# Approximate values from a learned model (not first-principles results)

Within ML-r²SCAN, the Ca3In10Sb5Pb6(103) surface [P42mc] is found to have an E_vac − EF of 3.98 eV. Within ML-r2SCAN+rVV10, the (100) surface of Y2RuN3 [C2/c] is found to have an E_vac − EF of 2.96 eV. Within ML-r2SCAN+rVV10 with HSE06 band edges, Pm-3m VTc(110) on I41/amd BaCu2O2(112) (remark: this method failed a lab check) is found to have an n-SBH of 0.59 eV. NbB in contact with ZnTe(001) was studied in ML-r2SCAN with HSE06 band edges (remark: this method failed a lab check), where its n-SBH equals 1.39 eV. Within ML-r2SCAN+rVV10 with HSE06 band edges, orthorhombic Co2Si(101) deposited on cubic PbTe(100) (remark: this method failed a lab check) is found to have an n-SBH of -0.22 eV. Within ML-r²SCAN, Bi31RuO32Se16 [P4mm] is found to have an electron effective mass m* of 0.55 m_0. Within ML-r²SCAN, LaNiZn4 [Pmma] is found to have a ħω_p of 3.76 eV. Within ML-r²SCAN, amorphous La38Sr29Zn25As8 oxide (remark: a learned potential made the glass) is found to have an εs of 17.8. A neutral Ta vacancy in TaAu4 [I4/m] (Ta-rich) was studied in ML-r²SCAN, where its E_f equals 0.82 eV. NaLaP [P63/mmc] was studied in ML-HSE06, where its predicted Eg equals 0.00 eV. The (111) surface of Rb6Zr2Zn2As5P [P-1] was studied in ML-r²SCAN, where its surface energy σ equals 0.27 J/m². Within ML-DD-r2SCANH with spin-orbit coupling, AgBe2AlSe4 [R-3m] is found to have a predicted Eg of 2.22 eV.